Nb3SnGe2Te12 (P2/m) by ML-r²SCAN+rVV10 → plasma frequency 1.7 eV
amorphous phosphorus-carbon-nitrogen (56 at.% P, 18 at.% C and 26 at.% N, ρ = 2.304 g/cm³) by ML-r²SCAN+rVV10 (remark: a learned potential made the glass) → formation energy -0.1 eV per atom
amorphous Hf-La-Nb-Ba-O (cation ratio Hf:La:Nb:Ba = 54:25:13:8) by ML-r²SCAN+rVV10 (remark: a learned potential made the glass) → density 7.5 g cm⁻³
hexagonal InV3O9 (P-6c2), (10-12) slab, from the bulk band edges by ML-HSE06 → IP 9.8 eV
La0.5Y0.5Al0.75In0.25O3/AgNbO3 on KTa0.25Nb0.75O3(001) by an ML model of a dielectric-dependent hybrid + SOC (remark: this method failed a lab check) → Ec(second layer) - Ec(first layer) -3.4 eV
single-layer BiOCl supported on AuIn2 (111) by ML-r²SCAN+rVV10 → unrelaxed interfacial cleavage energy 0.3 J/m^2
trigonal Ca4La3Y3Mg4 (P312), (10-11) slab by ML-r²SCAN → electron work function 2.9 eV
trigonal Co2Rh3As (P-3m1) by ML-r²SCAN → electron-phonon resistivity at 300 K 25 micro-ohm cm